Surrogate-model predictions

{"formula": "Pb(111) on CaMoO4(001) (scheelite structure)", "xc": "ML-predicted r²SCAN+rVV10", "remark": "this method failed a lab check: a work of adhesion's change between two substrates", "work of separation [J/m2]": 0.34}
{"formula": "α-Pa (101) covered by cubic BaNbO3 (111)", "xc": "ML-predicted r²SCAN+rVV10", "work of separation [J/m2]": 3.13}
{"formula": "F-43m GaAs(100) on Cmce BaB2Se6(001)", "xc": "ML-predicted r²SCAN+rVV10", "work of separation [J/m2]": 0.32}
{"formula": "hexagonal Ta2GaC (0001) covered by orthorhombic PtGe (011)", "xc": "ML-predicted r²SCAN+rVV10", "work of separation [J/m2]": 3.63}
{"formula": "cubic SrO (100) covered by hexagonal Cd (0001)", "xc": "ML-predicted r²SCAN+rVV10", "remark": "this method failed a lab check: work of separation", "work of separation [J/m2]": 0.65}
{"formula": "orthorhombic Ag2GeS3 (100) covered by tetragonal AlGaAs2 (100) [zincblende (110)]", "xc": "ML-predicted r²SCAN+rVV10", "work of separation [J/m2]": 0.5}
{"formula": "tetragonal YSi2 (103) covered by tetragonal MnIr (110)", "xc": "ML-predicted r²SCAN+rVV10", "work of separation [J/m2]": 4.03}
{"formula": "Fm-3m Co2FeAl(111) on Pm-3m LuMg(111)", "xc": "ML-predicted r²SCAN+rVV10", "work of separation [J/m2]": 3.68}